ML estimates (not first-principles results):

[ML-DFT (r2SCAN)] (112̄0)-oriented YNbAl₄ surface [P6/mmm, hexagonal]: work function Φ = 4.34 eV